AmSiBO5 (P31), B and Si on each other's sites, charge: 0 by ML-r2SCAN → E_f (close antisite pair) 0.97 eV
Fe₂Ge (iron germanide) (R3), iron–germanium anti-site defect pair, charge: 0 by ML-r2SCAN → E_f (close antisite pair) 0.85 eV
NbFeNiAs (niobium iron nickel arsenide) (Cm), arsenic–niobium anti-site defect pair, charge: 0 by ML-r2SCAN+rVV10 → E_f (close antisite pair) 2.60 eV
TiTe₅ (titanium telluride) (Cmcm), tellurium–titanium anti-site defect pair, charge: 0 by ML-r2SCAN+rVV10 → E_f (close antisite pair) 2.37 eV
LaZn2Au (P63/mmc), Au and Zn on each other's sites, charge: 0 by ML-r2SCAN → E_f (close antisite pair) 0.25 eV
ordered Mg₀.₅Cd₀.₅Se (R3m), magnesium–cadmium anti-site defect pair, charge: 0 by ML-r2SCAN+rVV10 → E_f (close antisite pair) -0.04 eV
Gd-Ni-Cu compound Gd₄Ni₃Cu (R-3m), copper–nickel anti-site defect pair, charge: 0 by ML-r2SCAN → E_f (close antisite pair) 0.00 eV
InBi3N4 (Cm), Bi and In on each other's sites, charge: 0 by ML-r2SCAN → E_f (close antisite pair) 0.31 eV
NiPd2Te2 (C2), Pd and Ni on each other's sites, charge: 0 by ML-r2SCAN → E_f (close antisite pair) 0.37 eV
InLu3O6 (P21/m), Lu and In on each other's sites, charge: 0 by ML-r2SCAN → E_f (close antisite pair) 0.41 eV
Li₂NpNbO₆ (lithium neptunium niobium oxide) (R3), niobium–neptunium anti-site defect pair, charge: 0 by ML-r2SCAN → E_f (close antisite pair) 0.42 eV
BaGaGe₃ (barium gallium germanide) (I4mm), germanium–gallium anti-site defect pair, charge: 0 by ML-r2SCAN → E_f (close antisite pair) 0.25 eV
Mn-Pb compound Mn₃Pb (Cmcm), lead–manganese anti-site defect pair, charge: 0 by ML-r2SCAN → E_f (close antisite pair) 0.88 eV
BeTe (beryllium telluride) (I4₁32), beryllium–tellurium anti-site defect pair, charge: 0 by ML-r2SCAN → E_f (close antisite pair) 8.17 eV
Nb3MgRu2O (Fd-3m), Ru and Mg on each other's sites, charge: 0 by ML-r2SCAN → E_f (close antisite pair) 1.27 eV
Cd2 Cl1 Ir1 O6 (C2/m), iridium–chlorine anti-site defect pair, charge: 0 by ML-r2SCAN → E_f (close antisite pair) 2.20 eV
HfSi₂ (hafnium silicide) (P6/mmm), silicon–hafnium anti-site defect pair, charge: 0 by ML-r2SCAN → E_f (close antisite pair) 3.75 eV
Ge1 Si1 Te3 (P-1), tellurium–silicon anti-site defect pair, charge: 0 by ML-r2SCAN+rVV10 → E_f (close antisite pair) 2.66 eV
Sr-Pd-Pt-Sn compound SrPdPtSn₂ (I-4m2), strontium–platinum anti-site defect pair, charge: 0 by ML-r2SCAN → E_f (close antisite pair) 3.20 eV
Hf1 N4 Si3 (Pm-3m), hafnium–silicon anti-site defect pair, charge: 0 by ML-r2SCAN → E_f (close antisite pair) -0.77 eV
Bi₃CuO₅ (bismuth copper oxide) (P2₁/m), copper–bismuth anti-site defect pair, charge: 0 by ML-r2SCAN → E_f (close antisite pair) 1.40 eV
Bi1 La1 Mg1 O6 Si1 (P1), magnesium–silicon anti-site defect pair, charge: 0 by ML-r2SCAN → E_f (close antisite pair) 1.78 eV
zinc-blende CoN, cobalt–nitrogen anti-site defect pair, charge: 0 by ML-r2SCAN → E_f (close antisite pair) 5.30 eV
Sr2Al2O5 (Ima2), Al and Sr on each other's sites, charge: 0 by ML-r2SCAN → E_f (close antisite pair) 4.12 eV
Sc4SiAsS2 (P2/m), Si and S on each other's sites, charge: 0 by ML-r2SCAN → E_f (close antisite pair) 0.32 eV
MgZnSiO4 (R-3), O and Si on each other's sites, charge: 0 by ML-r2SCAN → E_f (close antisite pair) 11.31 eV
Au2 Fe12 Ge3 Sb3 Ti4 (P-4m2), antimony–titanium anti-site defect pair, charge: 0 by ML-r2SCAN → E_f (close antisite pair) 1.06 eV
La₃Y₃Cu₂O₁₀ (lanthanum yttrium copper oxide) (Pmm2), copper–lanthanum anti-site defect pair, charge: 0 by ML-r2SCAN → E_f (close antisite pair) 2.24 eV
Y-Pt-Ga compound YPtGa₂ (Cmcm), gallium–platinum anti-site defect pair, charge: 0 by ML-r2SCAN → E_f (close antisite pair) 1.14 eV
Fe₃ZnN (iron zinc nitride) (Pm-3m), iron–zinc anti-site defect pair, charge: 0 by ML-r2SCAN → E_f (close antisite pair) 1.39 eV
Nb₃H (niobium hydride) (Pm-3n), niobium–hydrogen anti-site defect pair, charge: 0 by ML-r2SCAN → E_f (close antisite pair) 2.70 eV
Ga3 O14 Sb1 Si2 Sr3 (P321), gallium–silicon anti-site defect pair, charge: 0 by ML-r2SCAN → E_f (close antisite pair) 1.08 eV